Estimates for ideal, clean interfaces

LiYF$_{4}$ (112) with a Ce (111) overlayer / estimated r2SCAN+rVV10 (remark: this method failed a lab check: a work of adhesion's change between two substrates) / W$_{sep}$: 0.81 J/m2
Immm Li$_{2}$PdO$_{2}$ (001) on Fd-3m MgAl$_{2}$O$_{4}$ (100) / estimated r2SCAN+rVV10 / W$_{sep}$: 1.82 J/m2